Surrogate-model predictions

Calculations on Sr3SiO(010) grown on CaO2(001) with ML-r2SCAN+rVV10 yield a work of separation of 1.28 J/m².
Calculations on ZrTe3(001) grown on Zr3Te(110) with ML-r2SCAN+rVV10 yield a work of separation of 2.51 J/m².
Calculations on fcc Co(110) grown on AlF3(11-20) with ML-r2SCAN+rVV10 (remark: this method failed a lab check: work of separation) yield a work of separation of 0.5 J/m².
Calculations on PbI2(0001) [4H polytype] grown on Sb2Se3(100) with ML-r2SCAN+rVV10 yield a work of separation of 0.17 J/m².
With ML-r2SCAN+rVV10, we obtain for Co2FeAl(110) grown on KErS2(10-14) (remark: this method failed a lab check: work of separation) a work of separation of 1.16 J/m².
Calculations on TiAl(101) on YAlO3(001) (orthorhombic perovskite structure) with ML-r2SCAN+rVV10 (remark: this method failed a lab check: a work of adhesion's change between two substrates) yield a work of separation of 1.7 J/m².
Calculations on the Y(0001)/NbSi2(0001) interface with ML-r2SCAN+rVV10 (remark: this method has passed no lab check, and failed one on pairs that react) yield a work of separation of 3.21 J/m².
With ML-r2SCAN+rVV10, we obtain for YPt2(111) grown on Be2C(111) (remark: this method failed a lab check: work of separation) a work of separation of 1.97 J/m².